Calculated results with some random noise added

Hf on Si's site next to Hf on Si's site in α-quartz SiO2 (space group P3221) was studied in approximate DFT-HSE06, where its (0/-) level relative to the valence band maximum equals 6.88 eV.
Within approximate DFT-HSE06, carbon on the gallium site next to a nitrogen self-interstitial in wurtzite GaN (space group P63mc) is found to have a (3+/2+) level relative to the valence band maximum of 0.6 eV.
Oxygen at an interstitial site in 4H-SiC was studied in approximate DFT-HSE06, where its (+/0) level relative to the valence band maximum equals 0.63 eV.